Predictions of a model fitted to DFT for possibly hypothetical materials (not calculations).

Within ML-r²SCAN+rVV10, a neutral vacant I site in Zn2SnAs2I2 (P-4m2) (I-rich conditions) is found to have a defect formation enthalpy ΔHf of 2.26 eV.
A neutral vacant H site in C6H8BeCl2N2 (P2_1/m) (H-rich conditions) was studied in ML-r²SCAN+rVV10, where its defect formation enthalpy ΔHf equals 2.00 eV.
Within ML-r²SCAN+rVV10, a neutral vacant S site in Ag2Al2Te3S (C2) (S-rich conditions) is found to have a defect formation enthalpy ΔHf of 2.95 eV.
Within ML-DFT-r2SCAN, a neutral vacant Ni site in NiPd7 (P6/mmm) (Ni-rich conditions) is found to have a defect formation enthalpy ΔHf of 1.02 eV.